# ML estimates for possibly hypothetical materials

AlBN2 (Pna21, no. 33) by ML-DD-RSH-CAM with spin-orbit coupling -> estimated band gap E_g 6.96 eV
PdTiSe2 (P21/c) by ML-HSE06 hybrid DFT -> estimated band gap E_g 0.51 eV
ReSe4Br (P-1, no. 2) by ML-HSE06 hybrid DFT -> estimated band gap E_g 1.73 eV
Co4V3CrS8 (P-4) by ML-HSE06 hybrid DFT -> estimated band gap E_g 1.02 eV
C8H10ClN3O (P-1, no. 2) by ML-HSE06 hybrid DFT -> estimated band gap E_g 4.03 eV
Nb3SbS6 (P-1, no. 2) by ML-HSE06 hybrid DFT -> estimated band gap E_g 0.00 eV
Sr10Ge5O14N5 (C2/m, no. 12) by ML-HSE06 hybrid DFT -> estimated band gap E_g 1.24 eV
BTiF7 (C2/c, no. 15) by ML-DD-RSH-CAM with spin-orbit coupling -> estimated band gap E_g 10.18 eV